{"formula": "CaO₂Sc", "sg": "R-3m", "xc": "ML-r²SCAN", "predicted band gap [eV]": 0.00}
{"formula": "amorphous Ba45Ti40Si15 oxide", "xc": "ML-r2SCAN+rVV10", "remark": "a learned potential made the glass", "formation energy [eV/atom]": -3.32}
{"formula": "BeGeIn₂N₄", "sg": "Pmn2₁", "case": "temperature: 300", "xc": "ML-r2SCAN+rVV10", "mean lattice thermal conductivity with one isotope of each element at 300 K by the Boltzmann equation in r2SCAN [W/(m K)]": 24.9}
{"formula": "AsIn₃S₃", "sg": "Pmn2₁", "xc": "ML-r2SCAN+rVV10", "remark": "without LO-TO splitting", "highest zone-center phonon frequency [cm⁻¹]": 341}
{"formula": "Zn9In3Fe4Cu2Ag6", "sg": "Cmce", "case": "(100) surface", "xc": "an ML model of the study of adsorption in HSE06+D4 (starting from r2SCAN's structures)", "adsorption energy of O by HSE06+D4 [eV]": 0.45}
{"formula": "(100) CuMn₂O₄ surface", "sg": "Fd-3m", "xc": "ML-r²SCAN", "adsorption energy of H2O by r2SCAN [eV]": -0.76}
{"formula": "AlKSe₃U", "sg": "R-3", "xc": "ML-r²SCAN", "plasma frequency [eV]": 0.83}
{"formula": "rhombohedral Ge₄As₂Te₇ (0001) grown on cubic AlAs (111)A", "xc": "ML-r2SCAN+rVV10", "remark": "this method failed a lab check", "work of separation [J/m²]": 0.52}
{"formula": "Si₀.₈₈B₀.₁₂O₁.₆₃₇N₀.₂₀₂ glass", "xc": "ML-r2SCAN with HSE06's shift", "remark": "a learned potential made the glass; this method failed a lab check", "predicted Tauc gap [eV]": 6.46}
{"formula": "GaSb/In₀.₃₇₅Al₀.₆₂₅As, coherently strained to (001)-oriented InP", "xc": "ML-HSE06 + SOC", "remark": "this method failed a lab check", "hole barrier from the first layer into the second [eV]": 1.16}
{"formula": "Pd (111)/B-terminated aluminium diboride-type ScB₂ (0001)", "xc": "ML-r2SCAN+rVV10", "remark": "this method failed a lab check", "work of separation [J/m²]": 4.81}
{"formula": "trigonal Pr₂O₃ (0001) on top of orthorhombic GeS (100)", "xc": "ML-r2SCAN+rVV10 with HSE06 band edges", "remark": "4f levels left out", "valence offset (film less substrate) [eV]": -2.21}